Y4TiS2 [Cmcm] was studied in ML-r2SCAN+rVV10, where its Debye temperature (ΘD) equals 342 K. Gd24YIn7O48 [Cm] was studied in ML-r²SCAN, where its largest atomic magnetic moment equals 7 μB. Within ML-r2SCAN+U and HSE06, CrTaO4 [I41md] is found to have a max. shear d coefficient of 4 pC/N. YIrZnGa2 [P4/mmm] was studied in ML-r²SCAN, where its spin polarisation of the current equals 11 %. Within ML-r2SCAN+rVV10, Ir(001)/ZrSi(111) (remark: this method failed a lab check) is found to have a contact angle θ of 60 deg. BaScZnSn2 [I-4m2] was studied in ML-r²SCAN, where its mean ε2 over 800–2500 nm (interband only, no Drude term) equals 16. La2IrO5 [I4/m] was studied in ML-r²SCAN, where its Weiss temperature θW equals -119 K. Within ML-HSE06 with spin–orbit coupling, a CdS1−xTex (x = 0.25)/InxGa1−xSb (x = 0.6875) heterostructure, pseudomorphic on ZnS(001) is found to have an estimated band gap of In0.6875Ga0.3125Sb of 0.10 eV. Within ML-r²SCAN, La4TaTl8Sb3O28 [C2] is found to have an estimated lowest direct bandgap including spin-orbit interaction of 1.4 eV. Within ML-r²SCAN, Ca4As2Se [Cmcm] is found to have an optical reflectivity at photon energies below Eg of 0.21. Within ML-r²SCAN, Sn7Au2Zn2 [Cmmm] is found to have a density ρ of 8.1 g cm⁻³. Within ML-r2SCAN+rVV10, C4H5AgN2 [P2_1/c] is found to have a highest LO phonon frequency at Γ of 3259 cm⁻¹.